The numbers that follow are not calculations or measurements: all are machine-learned estimates of what the specified method would give. Some random noise has been added.

Surrogate r2SCAN puts the bulk-to-interface transfer energy (dopant energy at the best interface site minus that in the semiconductor) for interstitial C at the Ti (hcp)/Ge(110) interface (remark: an idealized interface) at -4.9 eV.
This section concerns one Sn atom in place of a host Si atom at the buried interface of ScB2 (relaxed from COD 1510831)-covered Si(001) (remark: an idealized interface), whose interfacial segregation energy (energy at the preferred interface site, taking the semiconductor interior as zero) in surrogate r2SCAN is -0.17 eV.
Using surrogate r2SCAN, we find that the interfacial segregation energy (energy at the preferred interface site, taking the semiconductor interior as zero) for the Te-on-Ge substitution at the plane of contact between Ga (α-gallium) and Ge(001) (remark: an idealized interface) is -2.4 eV.
At the surrogate r2SCAN level, the segregation energy for one S atom in an interstitial position in the interfacial region of TiN (rock salt)/Si(001) (remark: an idealized interface) is -2.0 eV.
We consider the Te-on-Si substitution at the interface between WNi4 and Si(001) (remark: an idealized interface), for which the surrogate r2SCAN interfacial segregation energy (energy at the preferred interface site, taking the semiconductor interior as zero) is about -1.78 eV.
If surrogate r2SCAN is used for the N_Si substitutional defect at the buried interface of RuO2-covered Si(001) (remark: an idealized interface), the resulting minimum segregation energy (interface minus semiconductor interior, at the most favourable site) is about -2.83 eV.
Note that the surrogate r2SCAN segregation energy for a single B atom replacing Si at the junction of amorphous Y0.8Sr0.2O1.4 and Si(001) (remark: an idealized interface; a learned potential made the glass) is -0.4 eV.
System: the C interstitial at the buried interface of SrGe-covered Si(110) (remark: an idealized interface); functional: surrogate r2SCAN; interface segregation energy (lowest-energy interface site minus semiconductor bulk site): -2.0 eV.
For a system consisting of F at an interstitial site at an interface site in the PdSi (MnP type)/Ge(001) stack (remark: an idealized interface), the surrogate r2SCAN segregation energy per atom (most stable interface position minus a position inside the semiconductor) is about -1.01 eV.
